Predictions of a model fitted to DFT.

According to ML-r2SCAN, Pd2PtGa8 in C2/m has a R(633 nm) of 66.9 %.